# A fitted model's guesses for known or invented materials

ML-r²SCAN run on Al₆Au₉Cu₅Y₂ (No. 164) finished: plasma frequency ωp = 4.86 eV
ML-r²SCAN run on MgNi2Al (P4/mmm) finished: plasma frequency ωp = 6.36 eV
ML-r²SCAN run on Mn₁₂P₃Si (No. 1) finished: plasma frequency ωp = 1.27 eV
ML-r²SCAN run on Fe4Pd5As2 (C2/m) finished: plasma frequency ωp = 3.48 eV
ML-r²SCAN run on AlGe₃Y (No. 71) finished: plasma frequency ωp = 4.65 eV
ML-r²SCAN run on As₅Hf₄P₂Ti₅Y₃ (No. 25) finished: plasma frequency ωp = 2.51 eV
ML-r²SCAN run on Cu₄Ga₆In₂Ni₇ (No. 63) finished: plasma frequency ωp = 4.19 eV
ML-r²SCAN run on Al₃Ga₄Ni₂Y₆ (No. 12) finished: plasma frequency ωp = 2.42 eV